Output of a DFT surrogate for materials that may not exist

Formula, Space group, Theory, Volume [A^3/atom]
MgNbScGa, "F-43m, #216", ML-r²SCAN, 18.3